Estimated by a model fitted to DFT

formula	method	remark	work per unit area to separate the interface into two free surfaces [J m⁻²]
Fd-3m Si(110) on Pm-3m CsPbCl3(100)	ML-predicted r2SCAN+rVV10	-	0.83
Ni(111) [Fm3̄m] deposited on GeTe(100) [Fm3̄m]	ML-predicted r2SCAN+rVV10	this method failed a lab check: work of separation	2.41